According to ML-r2SCAN+rVV10, amorphous Si19Ga15Te61S5 (remark: a learned potential made the glass) has a Young's modulus of 20 GPa.